Properties predicted by machine learning for known or invented materials.

Y2TiAl3 (space group R-3m), (10-11) surface; ML-r2SCAN meta-GGA; surface energy γ 1.47 J m⁻²
c-BN (110) covered by Pt2Ga3; ML-r²SCAN with HSE06 band edges (remark: this method failed a lab check); electron Schottky barrier 2.46 eV